Estimates, from a fitted model

compound | ML-estimated energy gap [eV]
C₄H₁₉Rb₁₉Hg₇N₁.₂O₂.₈Se₁₉ | 2.16
SiAg₂Se₃ | 1.86
Sn₀.₇₁Pb₀.₂₉S | 1.09
CsSn₀.₈₉Ge₀.₁₁Br₃ | 1.82
Mn0.05Cd0.95O | 2.45
Tb₀.₃₅Ca₁.₆₅CoO₄ | 1.19
Mg₀.₁Nd₁.₉O₃ | 5.08
CsAg₅P₂S₈ | 2.61
FeTa₆ScBa₄O₂₂ | 2.97
melilite-type MgCa₂Ge₂O₇ | 5.48
cubic Zr₂Tm₂Se₇ (Fd3̄m, #227) | 0.95
Na₀.₅K₀.₅H | 4.84
SiRhSe | 1.07
Ni₃Ca₆Se₈S | 1.02
In₀.₉₁Sn₀.₀₉AgO₂ | 3.00
Pb₃OI₃Br | 2.35
Pnma Ba0.9Sr0.1Si2 | 1.30
Ge0.2Sn0.8As2 | 0.60
InCuSe₂.₀₁ | 1.01
K₀.₀₆Cs₁.₉₄SnGeBr₆ | 1.99
In₂Cs₂S₅ | 2.86
In₂TlKGeS₆ | 2.76
Cd₀.₂Zn₀.₈Se₂S₅ | 2.12
AlMnLa₃S₇ | 2.37